Estimated by a model fitted to DFT

[ML-r2SCAN] polar orthorhombic HfO2, tungsten interstitial migration, +1 charge state: migration barrier = 2.6 eV